{"formula": "monoclinic Ba5As2O2", "sg": "C2/m, monoclinic", "case": "interstitial Ba, in the growth environment that most promotes this defect", "xc": "ML-r²SCAN with HSE06 band edges", "remark": "further charges may be stable", "formation energy for E_F in the middle of the band gap [eV]": 1.02}
{"formula": "half-Heusler TaRuSb", "case": "As incorporated on the Sb sublattice, in the growth environment that most promotes this defect", "xc": "ML-r²SCAN with HSE06 band edges", "remark": "further charges may be stable", "formation energy for E_F in the middle of the band gap [eV]": 0.25}
{"formula": "hexagonal Sr3Ta6Si4O26", "sg": "P-62m, hexagonal", "case": "Ni incorporated on the Sr sublattice, in the growth environment that most promotes this defect", "xc": "ML-r²SCAN with HSE06 band edges", "remark": "further charges may be stable", "formation energy for E_F in the middle of the band gap [eV]": 1.75}
{"formula": "tetragonal K4Pd2GeSi9S24", "sg": "P4/n, tetragonal", "case": "Mg incorporated on the Ge sublattice, in the growth environment that most promotes this defect", "xc": "ML-r²SCAN+rVV10 with HSE06 band edges", "remark": "further charges may be stable", "formation energy for E_F in the middle of the band gap [eV]": 1.61}
{"formula": "hexagonal carborundum", "sg": "P63mc, hexagonal", "case": "B incorporated on the Si sublattice, in the growth environment that most promotes this defect", "xc": "ML-r²SCAN with HSE06 band edges", "remark": "further charges may be stable", "formation energy for E_F in the middle of the band gap [eV]": 1.49}
{"formula": "orthorhombic KBeCrS3", "sg": "Cmcm, orthorhombic", "case": "Be vacancy, in the growth environment that most promotes this defect", "xc": "ML-r²SCAN with HSE06 band edges", "remark": "further charges may be stable", "formation energy for E_F in the middle of the band gap [eV]": 0.85}
{"formula": "antifluorite diberyllium carbide", "case": "B incorporated on the C sublattice, in the growth environment that most promotes this defect", "xc": "ML-r²SCAN with HSE06 band edges", "remark": "further charges may be stable", "formation energy for E_F in the middle of the band gap [eV]": 0.64}
{"formula": "triclinic Li3AgZn2In2Al2S10", "sg": "P1, triclinic", "case": "P incorporated on the S sublattice", "xc": "an ML model of the study of a defect (r²SCAN+rVV10, against HSE06's band edges)", "remark": "further charges may be stable", "defect formation energy at mid-gap under the most favorable growth conditions [eV]": 1.66}
{"formula": "orthorhombic La3AuSiS7", "sg": "C222, orthorhombic", "case": "S vacancy, in the growth environment that most promotes this defect", "xc": "ML-r²SCAN+rVV10 with HSE06 band edges", "remark": "further charges may be stable", "formation energy for E_F in the middle of the band gap [eV]": 1.60}
{"formula": "cubic ordered ZnSe0.75S0.25", "sg": "P-43m, cubic", "case": "H at an interstitial site", "xc": "an ML model of the study of a defect (r²SCAN, against HSE06's band edges)", "remark": "further charges may be stable", "defect formation energy at mid-gap under the most favorable growth conditions [eV]": 1.90}
{"formula": "orthorhombic ordered Mg0.8Cd0.2Se", "sg": "Cmc21, orthorhombic", "case": "Cl incorporated on the Se sublattice, in the growth environment that most promotes this defect", "xc": "ML-r²SCAN with HSE06 band edges", "remark": "further charges may be stable", "formation energy for E_F in the middle of the band gap [eV]": 0.22}
{"formula": "monoclinic BaP3", "sg": "C2/m, monoclinic", "case": "Te incorporated on the P sublattice, in the growth environment that most promotes this defect", "xc": "ML-r²SCAN+rVV10 with HSE06 band edges", "remark": "further charges may be stable", "formation energy for E_F in the middle of the band gap [eV]": 1.43}